We used a machine-learned model to estimate what the named method would give for every value below; these are not calculations or measurements. Some random noise has been added.

Property: relaxed separation work; system: a layer of Au(001) on a substrate of SnO2(100) (rutile type) with Al at 3.3 atoms per nm² sandwiched between them (remark: not checked against measurements); estimated DFT-r2SCAN value: about 0.44 J/m2.
Density functional theory with estimated DFT-r2SCAN puts the relaxed separation work (lower of the values for leaving the impurity on the film or on the substrate) for Ru(0001) in contact with TaB(111) (CrB type) across an interface containing 6.6 Cl atoms per square nanometre (remark: not checked against measurements) at about 0.2 J/m2.
Our estimated r2SCAN+rVV10 estimate of the relaxed separation work for an interface holding O at 0.45 monolayer coverage between W(110) and C-ended W2C(110) (ζ-Fe2N type) (remark: this method has passed no lab check, and failed one on pairs that react) is 2.00 J/m2.
Entry for Bi(0001) on SiO2(110) (rutile structure) with B at 10.3 atoms per nm² between them (remark: not checked against measurements): estimated DFT-r2SCAN work of separation after relaxation = 0.0 J/m2.
